Surrogate-model predictions

| compound | space group | case | theory | remark | result |
|---|---|---|---|---|---|
| beta-Si3N4 | - | Li on Si's site next to Si on N's site | estimated HSE06 | shallow levels aren't counted | transition level above valence band (+2/+1) 1.78 eV |
| rhombohedral LaAlO3 | R-3c | interstitial Cr beside substitutional Sn on the La sublattice | estimated HSE06 | shallow levels aren't counted | transition level above valence band (+2/+1) 3.47 eV |
| c-BAs | - | Be on B's site next to Cl on As's site | surrogate HSE06 | shallow levels aren't counted | +1/0 ionization level above the VBM 1.18 eV |
| InGaZnO4 | P2/m | complex of niobium in place of one indium atom and a vacant zinc site, an ordered alloy | ML-HSE06 | shallow levels aren't counted | +1/0 ionization level above the VBM 0.6 eV |
| monoclinic ZrO2 | - | C on Zr's site next to Si on Zr's site | surrogate HSE06 | shallow levels aren't counted | transition level above valence band (-2/-4) 4.79 eV |
| litharge-type SnO | - | Be_i-Li_i pair | ML-estimated HSE06 | shallow levels aren't counted | transition level above valence band (+3/+1) 0.55 eV |
| 2H-MoS2 | - | Hf_Mo-V_S complex | ML-estimated HSE06 | shallow levels aren't counted | transition level for 0/-1 relative to the VBM 0.11 eV |
| Ge-I | - | substitutional vanadium dopant neighboring a substitutional carbon dopant | surrogate hybrid DFT (HSE06) | shallow levels aren't counted | trap level Et − Ev (−/+) 0.21 eV |
| zinc-blende GaAs | - | nearest-neighbor pair of substitutional tantalum on the gallium sublattice and silicon substituting for gallium | ML-HSE06 | shallow levels aren't counted | +3/+2 thermodynamic level (from VBM) 0.31 eV |
| zinc-blende SiGe | - | vacancy on the Si sublattice and one Be atom in place of a host Ge atom on neighbouring sites, an ordered alloy | ML-predicted HSE06 | shallow levels aren't counted | 0/-1 charge-state transition energy above the VBM 0.32 eV |
| Si2N2O | Cmc21 | interstitial Na atom and the Mn interstitial on neighbouring sites | estimated HSE06 | shallow levels aren't counted | +2/+1 ionization level above the VBM 2.94 eV |
| 4H-SiC | - | 1NN complex of As occupying one Si site with one Te atom in place of a host Si atom | ML-predicted HSE06 | shallow levels aren't counted | ε(+3/+2) referenced to the valence band edge 1.75 eV |
| alpha-quartz SiO2 | - | Ag on Si's site next to Y on Si's site | surrogate HSE06 | shallow levels aren't counted | ε(-3/-4) above the valence band maximum 5.14 eV |
| HfZrO4 | Pc | one Ag atom in place of a host Hf atom in the first coordination shell of substitutional Zn on the Hf site, an ordered alloy | surrogate HSE06 | shallow levels aren't counted | transition level for -1/-2 relative to the VBM 1.3 eV |
| tetragonal SrTiO3 | I4/mcm | rhenium atom occupying a strontium site next to zirconium at a titanium site | surrogate HSE06 | shallow levels aren't counted | transition level above valence band (+4/+3) 1.22 eV |
| MgO | Fm-3m | interstitial Be next to interstitial Cl | ML-predicted HSE06 | shallow levels aren't counted | transition level above valence band (+1/-1) 5.89 eV |